1. Ba(CH)F·2H2O (P4/nmm): ML-r2SCAN+rVV10 estimated band gap 5.48 eV
2. AgNi3As3 (C2/m): ML-r2SCAN+rVV10 estimated band gap 0.00 eV
3. CdBeS2 (Pca21): ML-r2SCAN+rVV10 estimated band gap 2.99 eV
4. Bi12Ni4Ca (Im-3): ML-r2SCAN+rVV10 estimated band gap 0.00 eV